Machine-learning estimates, not calculations

When Ba on Mo's site next to O on S's site in 2H-MoS2 in P63/mmc is calculated with ML-HSE06, the binding energy (positive if they attract) (Ba_Mo(-2) + O_S(0) → Ba_Mo–O_S(-2)) is 1.01 eV.